However they are worded, all statements below give machine-learned estimates of the named method's results, not calculations or measurements. Some random noise has been added.

Question: For the Li-on-Zr substitution and Pd substituting for Si on neighbouring sites in zircon, ZrSiO4, what is the pairing energy (isolated neutral defects minus neutral pair, positive if bound) in estimated HSE06? Answer: 1.75 eV.
System: the O vacancy directly beside Ba at a site normally held by Zr in ZrSiO4; functional: estimated HSE06; neutral complex binding energy: 7.7 eV.
Using estimated HSE06, we find that the defect-pair binding energy (all species neutral, positive for attraction) for Cu occupying one In site as a nearest neighbour of the Na-on-In substitution in bixbyite In2O3 is 0.7 eV.
For the 1NN complex of the Sb-on-As substitution with a single Au atom replacing Ga in In0.5Ga0.5As, with In and Ga in alternate (001) planes (the real alloy is mostly random) (remark: all defects neutral), we find the estimated HSE06 pairwise binding energy to be about 0.28 eV.
Note that the estimated HSE06 binding energy for substitutional Pd on the B site and interstitial Ti in adjacent positions in the zinc-blende BAs lattice (remark: all defects neutral) is 1.3 eV.
In the case of a pair of adjacent defects in SiC (P63mc) comprising a single Nb interstitial and the W_i defect, the neutral binding energy (referenced to the two isolated neutral defects, positive if pairing is favoured) from estimated HSE06 is 3.03 eV.
Estimated HSE06 | the first-neighbour pair formed by one Cl atom adsorbed on the sheet and C at a site normally held by Mo in monolayer MoS2 (remark: all defects neutral) | pair binding energy | 1.7 eV
Modelling La2O3 with Re occupying one La site sitting right next to the Cr_La substitutional defect with estimated HSE06, one finds that the association energy (energy released on pairing, with all species neutral) is about -0.2 eV.
For one Mn atom in an interstitial position and the Cr-on-Si substitution side by side in zircon, ZrSiO4 (remark: all defects neutral), we find the estimated HSE06 binding energy to be about 4.66 eV.
If estimated HSE06 is used for the nearest-neighbour pair of Sb at a site normally held by Zn and a single Br atom replacing Te in ZnTe (F-43m) (remark: all defects neutral), the resulting defect-defect binding energy is about 1.4 eV.
[estimated HSE06] The defect-pair binding energy (all species neutral, positive for attraction) for the 1NN complex of the Al-on-Si substitution with interstitial N in α-quartz SiO2 is 1.4 eV.
Going by estimated HSE06, the pair binding energy (neutral charge states, negative if unbound) for the nearest-neighbour configuration of Y at a site normally held by Al and the O vacancy in Al2O3 (R-3c) should be 0.76 eV.
Within estimated HSE06, the neutral binding energy (referenced to the two isolated neutral defects, positive if pairing is favoured) for a pair of adjacent defects in Al2O3 (R-3c) comprising the N_i defect and interstitial Co comes to 6.1 eV.
